Wherever a method is named below, the value is a machine-learned estimate of what it would give, not a calculation or measurement. Some random noise has been added.

Using ML-predicted r2SCAN, we find that the segregation energy per atom (most stable interface position minus a position inside the semiconductor) for Fe at an interstitial site at the junction of PdGe and Si(001) (remark: an idealized interface) is -1.8 eV.
If you need the interface segregation energy (referenced to the dopant inside the semiconductor, negative if the best interface site attracts it) for an interface between Bi (arsenic type) and Ge(001) containing an interstitial C atom (remark: an idealized interface), ML-predicted r2SCAN gives -2.0 eV.
The ML-predicted r2SCAN number for the segregation energy of the N_Si substitutional defect where EuSi2 meets SiGe(001) (remark: an idealized interface) is -1.18 eV.
System: one Sb atom in place of a host Si atom located at the Si(001)/Sc3Si5 boundary (remark: an idealized interface); functional: ML-predicted r2SCAN; bulk-to-interface transfer energy (dopant energy at the best interface site minus that in the semiconductor): -1.6 eV.
The ML-predicted r2SCAN interfacial segregation energy for the Au/SiGe(001) heterointerface hosting Al occupying one Si site (remark: an idealized interface) is -0.8 eV.
For C49-TiSi2 on SiGe(001) with substitutional N on the Si site at the interface (remark: an idealized interface), the ML-predicted r2SCAN interfacial segregation energy (energy at the preferred interface site, taking the semiconductor interior as zero) is -3.38 eV.
Property: segregation energy (energy change on moving the dopant from inside the semiconductor to its most stable interface site); system: an extra Pt atom between lattice sites at the interface between LaGe and Si(001) (remark: an idealized interface); ML-predicted r2SCAN value: -2.19 eV.
Method: ML-predicted r2SCAN; property: interface segregation energy; structure: an extra N atom between lattice sites at an interface site in the Rh/Si(111) stack (remark: an idealized interface); value: -1.9 eV.
Next is Te on a host lattice site at the buried interface of Er-covered Si(001) (remark: an idealized interface), where ML-predicted r2SCAN puts the segregation energy per atom (most stable interface position minus a position inside the semiconductor) at about -3.4 eV.
The ML-predicted r2SCAN value of the interfacial segregation energy (energy at the preferred interface site, taking the semiconductor interior as zero) for the As-on-Ge substitution at the Ge(001) face beneath a layer of Zr2Si (remark: an idealized interface) is about -1.5 eV.
With exchange and correlation described by ML-predicted r2SCAN, the energy of segregation (dopant at the optimal interface site minus dopant in the semiconductor) for the Ru_i defect at the Ge(111) face beneath a layer of Nb (remark: an idealized interface) is -3.51 eV.
Based on ML-predicted r2SCAN, the segregation energy (negative when the best interface site is more stable than a site inside the semiconductor) for substitutional S on the Ge site at the interface of Lu3Si5 on Ge(001) (remark: an idealized interface) is estimated at -3.75 eV.
